{"compound": "Ti₆Sn₇O₂₆", "space_group": "C2/c", "method": "ML-r²SCAN+U", "remark": "without LO-TO splitting", "maximum zone-center phonon frequency (no LO-TO splitting) [cm⁻¹]": 809}
{"compound": "K₄Ru₂OCl₁₀", "space_group": "I4/mmm", "method": "ML-r²SCAN+rVV10", "average electron effective mass [m_0]": 18.6}
{"compound": "(010) Pt₇P₂Te₂ surface", "space_group": "Imm2", "method": "ML-RPBE", "DFT (RPBE) adsorption energy for H* [eV]": -0.21}
{"compound": "Sr2MnIrO6", "space_group": "P21", "method": "ML-r²SCAN+U and HSE06", "static dielectric constant ε0": 25.3}
{"compound": "(210) B2 ZrRh surface", "method": "ML-r²SCAN", "workfunction [eV]": 3.68}
{"compound": "RaCa₂Y₆O₁₂", "space_group": "P6̄", "method": "ML-r²SCAN", "remark": "without LO-TO splitting", "maximum zone-center phonon frequency (no LO-TO splitting) [cm⁻¹]": 626}
{"compound": "Hg0.625Mg0.375Te/MgTe on CdTe(001)", "method": "ML-HSE06 + spin-orbit coupling", "remark": "this method failed a lab check", "conduction band offset ΔEc (positive if lower in Hg₀.₆₂₅Mg₀.₃₇₅Te) [eV]": 1.45}
{"compound": "film of hexagonal Ru(101̄0) on trigonal Nd₂O₂S(0001), lattice match 2", "method": "ML-r²SCAN+rVV10", "remark": "this method failed a lab check", "work of separation per unit area [J/m^2]": 1.70}
{"compound": "BeZnSn2As4", "space_group": "I-4", "system": "Ga on Sn's site", "method": "ML-r²SCAN with HSE06 band edges", "remark": "further charges may be stable", "(+/0) CTL above the VBM [eV]": 0.01}
{"compound": "Ru₃Al₂B₂", "space_group": "Cmmm", "system": "Al_B + B_Al antisite pair, charge: 0", "method": "ML-r²SCAN", "ΔE for site exchange of a nearby atom pair [eV]": 2.12}
{"compound": "CoS", "space_group": "P63/mmc", "system": "(0001) surface", "method": "ML-r²SCAN", "workfunction [eV]": 5.48}
{"compound": "MgTi₄N₂S", "space_group": "P6̄m2", "method": "ML-r²SCAN", "estimated energy band gap [eV]": 0.00}
{"compound": "(001) Ca₄Sb₂O surface", "space_group": "I4/mmm", "system": "from the bulk band edges", "method": "ML-HSE", "ionization energy [eV]": 4.13}
{"compound": "InP–ZnS₀.₂₅Se₀.₇₅ heterointerface, coherently strained to (001)-oriented GaAs₀.₇₅Sb₀.₂₅", "method": "ML-HSE06 + spin-orbit coupling", "remark": "this method failed a lab check", "conduction band offset ΔEc (positive if lower in InP) [eV]": 0.33}
{"compound": "CrAu₄Zn₃", "space_group": "R3̄m", "method": "ML-r²SCAN", "direction-averaged coefficient of linear thermal expansion (CLTE) at room temperature [ppm/K]": 19.2}
{"compound": "Zn2FeSb3O8", "space_group": "R-3m", "method": "ML-r²SCAN+U", "effective hole mass [m_0]": 2.36}
{"compound": "(001) SrZn₂N₂ surface", "space_group": "Pnma", "method": "ML-r²SCAN", "ionization energy [eV]": 3.09}
{"compound": "Mn₅As₃", "space_group": "I4/mcm", "system": "As_Mn + Mn_As antisite pair, charge: 0", "method": "ML-r²SCAN", "ΔE for site exchange of a nearby atom pair [eV]": 2.47}
{"compound": "CaSO3", "space_group": "P21/m", "method": "ML-r²SCAN", "estimated energy band gap [eV]": 4.82}
{"compound": "tetragonal CdZnTe₂(100) [zincblende (110)]/cubic Si(100), lattice match 3", "method": "ML-r²SCAN+rVV10 with HSE06 band edges", "valence band offset ΔEv (positive if lower in Si) [eV]": -0.40}
{"compound": "ZnSO4", "space_group": "C2/c", "method": "ML-r²SCAN", "average electron effective mass [m_0]": 0.53}
{"compound": "NbPd₅Ag₂", "space_group": "I4/mmm", "method": "ML-r²SCAN", "B0 [GPa]": 165}
{"compound": "Mg₃As₂", "space_group": "P3̄m1", "system": "Hᵢ", "method": "ML-HSE", "remark": "further charges may be stable", "(+/0) CTL above the VBM [eV]": 0.78}
{"compound": "bcc Nb", "system": "dilute solid solution of manganese", "method": "ML-r²SCAN", "dissolution energy from the elemental solute [eV]": 0.19}
{"compound": "ZrScGa₂", "space_group": "P4/mmm", "method": "ML-r²SCAN, quasi-harmonic to first order", "r2SCAN-calculated average linear thermal expansivity at room temperature [ppm/K]": 11.6}
{"compound": "Mo₃RhB₃", "space_group": "Cmcm", "method": "ML-r²SCAN", "plasma energy [eV]": 3.59}
{"compound": "(100) Mg₂TiWN₄ surface", "space_group": "I4̄m2", "method": "ML-r²SCAN", "surface energy per unit area [J/m^2]": 1.31}
{"compound": "interface between crystalline TaYN₂ and a-ZrO₂", "method": "ML-r²SCAN", "remark": "a learned potential made the glass", "unrelaxed W_sep [J/m^2]": 2.51}
{"compound": "Lu₄MnS₇", "space_group": "C2/m", "system": "Lu_Mn + Mn_Lu antisite pair, charge: 0", "method": "ML-r²SCAN+rVV10", "ΔE for site exchange of a nearby atom pair [eV]": 0.24}
{"compound": "In₀.₈₁₂₅Ga₀.₁₈₇₅As–Zn₀.₇₅Mg₀.₂₅Se heterointerface, coherently strained to (001)-oriented In₀.₇₅Al₀.₂₅As", "method": "ML-HSE06 + spin-orbit coupling", "remark": "this method failed a lab check", "conduction band offset ΔEc (positive if lower in In₀.₈₁₂₅Ga₀.₁₈₇₅As) [eV]": 0.83}
{"compound": "BaHf0.5Ge0.5O3/Ba0.5Pb0.5SnO3 on KTaO3(001)", "method": "an ML model of a dielectric-dependent hybrid + spin-orbit coupling", "remark": "this method failed a lab check", "conduction band offset ΔEc (positive if lower in BaHf₀.₅Ge₀.₅O₃) [eV]": -2.90}
{"compound": "CaSn₂Br₆", "space_group": "C2/m", "method": "ML-r²SCAN+rVV10", "average electron effective mass [m_0]": 0.57}